Values estimated by a neural network for known or invented materials (not simulated directly)

- C₁₄H₁₇N₃O₅ (space group P1̄): ML-DFT-HSE06 estimated energy band gap 3.29 eV
- SrCdZn₃Se₅ (space group P2₁3): ML-DFT-HSE06 estimated energy band gap 2.25 eV
- NaCu5Br12 (space group P-1): ML-DFT-HSE06 estimated energy band gap 0.78 eV
- Dy₃H₁₃C₂₁Br₃N₂O₃ (space group P1̄): ML-DFT-HSE06 (remark: 4f levels left out) estimated energy band gap 1.23 eV
- BiGaTe (space group Pnma): ML-G0W0 with spin-orbit coupling estimated energy band gap 0.90 eV
- Mg₂LaTaO₆ (space group R3): ML-DFT-HSE06 estimated energy band gap 5.86 eV
- Sr5SnTe6 (space group C2/m): ML-GW (G0W0 from r²SCAN) estimated energy band gap 2.98 eV
- La₂UTc₂ (space group P4/mbm): ML-DFT-HSE06 estimated energy band gap 0.00 eV
- Sr₇YCr₁₆O₄₈ (space group P3̄1m): ML-DFT-HSE06 estimated energy band gap 2.07 eV
- TiMnGeSn (space group F4̄3m): ML-DFT-HSE06 estimated energy band gap 0.00 eV
- Rb₂KAs (space group Cmcm): ML-DFT-HSE06 estimated energy band gap 0.68 eV
- Y13Ga11O24Se12 (space group Amm2): ML-DFT-HSE06 estimated energy band gap 2.59 eV